Compound & Space group & Case & Functional & Remark & Result \\
\hline
Nd2GeN & P4/nmm & - & ML-r2SCAN+rVV10 & - & plasma frequency 2.95 eV \\
BeTe & F-43m & N_{Te} & an ML model of the study of a defect (r2SCAN, against HSE06's band edges) & further charges may be stable & defect's formation energy in mid-gap, under the growth that favours it 1.96 eV \\
a-InTeS (atomic ratio In:Te:S = 47:17:36) & - & - & ML-r2SCAN & a learned potential made the glass & static dielectric constant 20.7 \\
Sn2Rb6O3Br4 & P-3m1 & - & ML-HSE06 & - & predicted band gap 3.46 eV \\
Pd(111) on Si3N4(10−10) (α-silicon nitride structure) & - & - & ML-r2SCAN+rVV10 & this method failed a lab check & work of separation 2.45 J/m² \\
Ag3AcSe3 & R-3 & - & ML-r2SCAN+rVV10 & - & electron effective mass 0.183 m_e \\
BiY3N2 & Immm & yttrium–bismuth anti-site defect pair, charge: 0 & ML-r2SCAN & - & energy to exchange two nearby atoms 6.28 eV \\
a-SiO2/(Ga,Ge)Ox/a-HfO2 (Ga:Ge = 75:25 in the interlayer) & - & - & ML-r2SCAN & a learned potential made the glass; this method failed a lab check; the HfO2 is largely crystalline & threshold shift 0.111 V \\